an ML model of the study of adsorption in HSE06 (starting from r2SCAN's structures) gives the (100) surface of BGaO3 [C2/m] a HSE06 ΔE_ads(S) of 2.0 eV.

ML-r2SCAN+rVV10 with HSE06 band edges gives P-6m2 NbN(10-10) on P3121 GeO2(10-10) (remark: this method failed a lab check) a Schottky barrier to the conduction band of 1.6 eV.

ML-r2SCAN predicts that neutral V_Al in WAl4 [Cm, no. 8] (Al-rich) has a formation energy E_f of 1.7 eV.

ML-HSE06+SOC predicts that In0.4375Al0.1875Ga0.375As/InAs0.75P0.25 on InP(001) (remark: this method failed a lab check) has a barrier height for holes going from In0.4375Al0.1875Ga0.375As to InAs0.75P0.25 of -0.1 eV.